Surrogate-model predictions

- polar orthorhombic HfO2 (Pca21), yttrium at a hafnium site paired with a nitrogen atom at an interstitial site: ML-HSE06 fixed-charge binding energy (q = +3) 0.88 eV